Crystal & Space group & Case & Functional & Remark & Result \\
\hline
Li$_{2}$Te(111) (Fm-3m)/Cu$_{2}$ZnSnSe$_{4}$(001) (I-4) & - & - & ML-r2SCAN+rVV10 with HSE06 band edges & - & valence band offset E$_{v}$(film) − E$_{v}$(substrate) -0.54 eV \\
film of ScSb on GaN(000-1) & - & - & ML-DFT-r2SCAN & - & specific interface energy γ$_{i}$ 0.30 J/m^2 \\
Sn solute in hcp Co at 400 K & - & - & ML-DFT-r2SCAN & - & GB segregation free energy -0.58 eV \\
intermetallic Ba$_{2}$Rh$_{4}$Zn$_{3}$Hf & P-4m2, No. 115 & - & ML-DFT-r2SCAN & - & ΔE$_{f}$ -0.48 eV atom⁻¹ \\
film of AgZn on AlGaN$_{2}$(000-1) & - & - & ML-r2SCAN with HSE06 band edges & this method failed a lab check & electron Schottky barrier 2.75 eV \\
film of amorphous Hf$_{0.6}$Sc$_{0.4}$O$_{1.8}$ on GaN & - & - & ML-r2SCAN with hybrid band edges & a learned potential made the glass; this method failed a lab check & conduction band offset E$_{c}$(insulator) − E$_{c}$(semiconductor) 1.82 eV \\
monolayer Bi2Te3 on Mo(100) & - & - & ML-r2SCAN+rVV10 & - & work of adhesion W$_{adh}$ for rigid separation 3.90 J/m^2 \\
intermetallic Th$_{6}$Zn$_{5}$ & I4/mmm, No. 139 & - & ML-DFT-PBEsol & - & bulk modulus B 74 GPa \\
CaBeHf2N4 & Pc & neutral N vacancy, N-rich & ML-DFT-r2SCAN & - & defect formation enthalpy ΔH$_{f}$ 3.91 eV \\
Be$_{3}$N$_{2}$ (beryllium nitride) & Cmc2$_{1}$, No. 36 & neutral N vacancy defect, N-rich chemical potentials & ML-DFT-r2SCAN & - & defect formation enthalpy ΔH$_{f}$ 5.66 eV \\
Zn(0001) on ScPO$_{4}$(100) & - & - & ML-r2SCAN+rVV10 with HSE06 band edges & - & electron Schottky barrier 1.70 eV \\
Ra$_{4}$BAs$_{3}$Rh$_{4}$N$_{2}$ & Pmmm, No. 47 & - & ML-DFT-r2SCAN & - & bulk modulus B 78 GPa \\
MgAl2Te4 & P-42m & neutral Te vacancy, Te-rich & ML-r2SCAN+rVV10 & - & defect formation enthalpy ΔH$_{f}$ 2.80 eV \\
Nb$_{2}$NiP (niobium nickel phosphide) & Pm-3, No. 200 & (201) surface plane & ML-DFT-r2SCAN & - & ΔE_S* (r2SCAN) -3.14 eV \\
YCuO$_{2}$(11-22) (P6$_{3}$/mmc)/AlAs(110) (F-43m) & - & - & ML-r2SCAN+rVV10 with HSE06 band edges & - & valence band offset E$_{v}$(film) − E$_{v}$(substrate) -1.03 eV \\
Cs$_{3}$K$_{3}$HgF$_{8}$ (cesium potassium mercury fluoride) & R-3m, No. 166 & - & ML-DFT-r2SCAN & - & electron band mass 0.82 mₑ \\
Al$_{0.8125}$Ga$_{0.1875}$P/AlAs$_{0.0625}$P$_{0.9375}$ interface (substrate: InP(001)) & - & - & ML-HSE06 with spin–orbit coupling & this method failed a lab check & conduction band offset E$_{c}$(second layer) − E$_{c}$(first layer) -0.03 eV \\
La$_{0.81}$Si$_{0.19}$O$_{1.16}$N$_{0.29}$ glass & - & - & ML-DFT-HSE06 & a learned potential made the glass & predicted E$_{g}$ including tail states 3.75 eV \\
rhombohedral ScF$_{3}$ & R-3c, No. 167 & - & ML-DFT-r2SCAN & - & ΔE$_{f}$ -3.92 eV atom⁻¹ \\
MoGeO$_{3}$ & P-31c, No. 163 & - & ML-r2SCAN, without spin-orbit coupling, averaged at 300 K, over all directions & - & avg. m$_{h}$* 1.16 mₑ \\
CuZn$_{2}$Al$_{3}$O$_{8}$ (copper zinc aluminum oxide) & Cmcm, No. 63 & - & ML-DFT-r2SCAN & - & effective hole mass 2.12 mₑ \\
Nb3In on amorphous Al2O3 & - & - & ML-DFT-r2SCAN & a learned potential made the glass & work of adhesion W$_{ad}$ for rigid separation 1.11 J/m^2 \\
(0001) intermetallic Nb$_{2}$Mo$_{3}$Au surface & P-31m, No. 162 & - & ML-DFT-r2SCAN & - & work function φ 4.47 eV \\
KNbO$_{3}$/SrZrO$_{3}$ interface (substrate: Ba$_{0.5}$Sr$_{0.5}$TiO$_{3}$(001)) & - & - & an ML model of a dielectric-dependent hybrid with spin–orbit coupling & this method failed a lab check & conduction band offset E$_{c}$(second layer) − E$_{c}$(first layer) 2.58 eV \\